Estimates from a network trained on simulations for materials that may not exist (not calculations).

ML-r2SCAN run on LaAu (space group Pm-3m) finished: elastic modulus c12 = 59 GPa